Machine-learning estimates, not calculations

a ZrB2(10-11) (P6/mmm)/Ti2O3(0001) (R-3c) junction was studied in ML-estimated r²SCAN+rVV10, where its ideal work of separation equals 2.62 J/m2.
Within ML-estimated r²SCAN+rVV10, a SrTl(110) (Pm-3m)/BaSrTi2O6(110) (I4mm) [perovskite (100)] junction (remark: this method failed a lab check: work of separation) is found to have an ideal work of separation of 1.69 J/m2.
Within ML-estimated r²SCAN+rVV10, a CdSnP2(101) (I-42d)/ZnTe(110) (F-43m) junction is found to have an ideal work of separation of 0.63 J/m2.
Within ML-estimated r²SCAN+rVV10, a SrSn(010) (Cmcm)/K3AuO(110) (Pm-3m) junction (remark: this method failed a lab check: work of separation) is found to have an ideal work of separation of 0.71 J/m2.
P63/mmc NbSe2(0001) on Fm-3m Xe(110) was studied in ML-estimated r²SCAN+rVV10 (remark: this method failed a lab check: work of separation), where its ideal work of separation equals 0.16 J/m2.
a TiSi(110) (Pnma)/Pd5B2(100) (C2/c) junction was studied in ML-estimated r²SCAN+rVV10, where its ideal work of separation equals 3.19 J/m2.
a Pd3Sn(110) (Pm-3m)/SiO2(100) (P41212) junction was studied in ML-estimated r²SCAN+rVV10 (remark: this method failed a lab check: work of separation), where its ideal work of separation equals 1.93 J/m2.
Within ML-estimated r²SCAN+rVV10, an YRh2(110) (Fd-3m)/SiC(110) (F-43m) junction (remark: this method failed a lab check: work of separation) is found to have an ideal work of separation of 3.87 J/m2.
Within ML-estimated r²SCAN+rVV10, a KLaTe2(10-14) (R-3m)/ZnSb2O6(100) (P42/mnm) junction is found to have an ideal work of separation of 1.1 J/m2.
a BaS3(100) (P-421m)/ZnWO4(110) (P2/c) junction was studied in ML-estimated r²SCAN+rVV10, where its ideal work of separation equals 0.96 J/m2.
Within ML-estimated r²SCAN+rVV10, P4/nmm InBi(001) on P4/nmm BiOI(001) (remark: this method failed a lab check: work of separation) is found to have an ideal work of separation of 0.2 J/m2.
Within ML-estimated r²SCAN+rVV10, a Mo3B2(100) (P4/mbm)/CoSi(100) (P213) junction is found to have an ideal work of separation of 4.4 J/m2.
a CdS(111)B (F-43m)/Ge4As2Te7(0001) (R-3m) junction was studied in ML-estimated r²SCAN+rVV10, where its ideal work of separation equals 0.37 J/m2.
a NbSb2(10-1) (C2/m)/SrPd2(111) (Fd-3m) junction was studied in ML-estimated r²SCAN+rVV10, where its ideal work of separation equals 1.83 J/m2.
a NbSe2(0001) (P63/mmc)/LaOS(110) (Cmce) junction was studied in ML-estimated r²SCAN+rVV10 (remark: this method failed a lab check: work of separation), where its ideal work of separation equals 0.63 J/m2.
a CuAl2(211) (I4/mcm)/TaTe2(20-1) (C2/m) junction was studied in ML-estimated r²SCAN+rVV10, where its ideal work of separation equals 0.85 J/m2.